# ML estimates for possibly hypothetical materials

When an As-on-In antisite in In5As3S3 (space group Pmm2) (in the growth that favours it most) is calculated with ML-r²SCAN with HSE06 band edges (remark: further charges may be stable), the E_form (EF at midgap) is 1.1 eV. When Br replacing Se in Bi4(P2Se6)3 (space group P-1) (in the growth that favours it most) is calculated with ML-r²SCAN+rVV10 with HSE06 band edges (remark: further charges may be stable), the E_form (EF at midgap) is 0.7 eV.